Estimates, from a fitted model

Each compound, then its ML-estimated highest phonon frequency [cm-1]
Br3 Cl3 W1 | 400
Au1 Mo1 O7 V1 | 1000
Cr2.4Ni0.6C2 | 710
CaIr0.68Rh0.32O3 | 680
Ni0.95Co0.05Sb0.98P0.02S | 360
P63/mmc Ba6Nd2Ru4O17 | 740
C2 Na2 Rh1 | 1800
Bi1 Br9 Er2 | 210
In0.94Ga0.06As | 230
NdIn3(BO3)4 | 1300
Hf2Ga0.15Al0.85 | 340
rhombohedral C2 Ca1 Cu1 O6 (R-3) | 1500
Hf3SiC | 590
Ag1 Au1 Sn4 | 140
Na4CdP2 | 340
LiSIO | 1100
BeAl1.9917In0.006Sc0.0007Fe0.0016O4 | 900
Si0.94Pb0.06 | 530
In2 Pt1 Tb1 | 190
GaP0.99Bi0.01 | 370
Ho0.94Er0.06B2C2 | 1400
cubic Bi1 Br6 Cs2 Na1 (Fm-3m) | 180
Cs2SrNb2O7 | 820
Br6 Cl3 Cr3 S3 Tb2 | 400